ML estimates for materials that may not exist (not calculations).

According to ML-r2SCAN+rVV10, monoclinic Li₂ZnSnS₄ (space group C2/m) has a Debye temperature from the mean lattice vibrational frequency of 433 K.

At the ML-r2SCAN+rVV10 level, rhombohedral MgAgBi (space group R3m) shows an estimated E_g (with SOC) of 0.00 eV.